Estimated by a model fitted to DFT

According to ML-predicted hybrid DFT (HSE06), Br on O's site next to Mg on Zn's site in wurtzite ZnO (P63mc) has an association energy (positive = bound) for Fermi energy at mid-gap of -0.09 eV. According to ML-hybrid DFT (HSE06), Be$_{Si}$-N$_{Si}$ in 4H-silicon carbide has an association energy (positive = bound) for Be$_{Si}^{0}$ + N$_{Si}^{+}$ → (Be$_{Si}$-N$_{Si}$)$^{+}$ of 0.65 eV. At the surrogate hybrid DFT (HSE06) level, Fe$_{i}$-Mn$_{i}$ in Si (silicon) (remark: shallow levels aren't counted) shows an ε(0/+) − E$_{v}$ of 1.02 eV. At the ML-estimated hybrid DFT (HSE06) level, Ga$_{Ge}$-In$_{Ge}$ in rutile germania (P4$_{2}$/mnm) shows an association energy (positive = bound) for Ga$_{Ge}^{-}$ + In$_{Ge}^{0}$ → (Ga$_{Ge}$-In$_{Ge}$)$^{-}$ of 0.19 eV. According to ML-estimated hybrid DFT (HSE06), In on Mo's site next to W on Mo's site in 2H-MoS2 (P63/mmc) has an association energy (positive = bound) for In$_{Mo}^{-}$ + W$_{Mo}^{0}$ → (In$_{Mo}$-W$_{Mo}$)$^{-}$ of -0.08 eV. At the ML-hybrid DFT (HSE06) level, Be$_{Hf}$-Ge$_{Zr}$ in HfZrO$_{4}$ (HZO) (Pc) (alloy with ordered site occupancy) shows an association energy (positive = bound) for Be$_{Hf}^{0}$ + Ge$_{Zr}^{0}$ → (Be$_{Hf}$-Ge$_{Zr}$)$^{0}$ of 0.77 eV. At the estimated hybrid DFT (HSE06) level, Ga$_{O}$-N$_{O}$ in monoclinic zirconium dioxide (P2$_{1}$/c) shows an association energy (positive = bound) for Ga$_{O}^{5+}$ + N$_{O}^{-}$ → (Ga$_{O}$-N$_{O}$)$^{4+}$ of 2.36 eV. According to estimated hybrid DFT (HSE06), Cl$_{Ge}$-P$_{Ge}$ in Ge (germanium) has an association energy (positive = bound) for Cl$_{Ge}^{+}$ + P$_{Ge}^{+}$ → (Cl$_{Ge}$-P$_{Ge}$)$^{2+}$ of 0.77 eV. According to surrogate hybrid DFT (HSE06), Mg$_{Hf}$-N$_{O}$ in HfSiO$_{4}$ (hafnium silicate) (I4$_{1}$/amd) has an association energy (positive = bound) for Mg$_{Hf}^{2-}$ + N$_{O}^{-}$ → (Mg$_{Hf}$-N$_{O}$)$^{3-}$ of -1.11 eV. According to surrogate hybrid DFT (HSE06), Sr on Cd's site next to a vacancy of Te in zinc-blende CdTe (F-43m) has an association energy (positive = bound) for Sr$_{Cd}^{0}$ + Va$_{Te}^{0}$ → (Sr$_{Cd}$-Va$_{Te}$)$^{0}$ of 0.5 eV. According to ML-hybrid DFT (HSE06), Ga$_{P}$-Ni$_{i}$ in InP (indium phosphide) (remark: shallow levels aren't counted) has an ε(0/+) − E$_{v}$ of 0.45 eV. According to ML-hybrid DFT (HSE06), Ti$_{Ga}$-Zn$_{Ga}$ in GaN (gallium nitride) has an association energy (positive = bound) for Ti$_{Ga}^{+}$ + Zn$_{Ga}^{-}$ → (Ti$_{Ga}$-Zn$_{Ga}$)$^{0}$ of 0.62 eV. At the ML-predicted hybrid DFT (HSE06) level, B$_{Hf}$-Cr$_{i}$ in o-hafnia (Pca2$_{1}$) (remark: shallow levels aren't counted) shows an E$_{c}$ − ε(+/2+) of 3.57 eV. According to surrogate hybrid DFT (HSE06), B$_{Al}$-Cr$_{i}$ in AlN (aluminum nitride) has an association energy (positive = bound) for Fermi energy at the conduction band edge of 1.32 eV. At the estimated hybrid DFT (HSE06) level, Sr$_{Sc}$-C$_{i}$ in cubic scandia (remark: shallow levels aren't counted) shows an ε(-/0) − E$_{v}$ of 3.4 eV. At the surrogate hybrid DFT (HSE06) level, Sr$_{Al}$-Cu$_{i}$ in corundum (aluminum oxide) (remark: shallow levels aren't counted) shows an ε(0/+) − E$_{v}$ of 3.16 eV.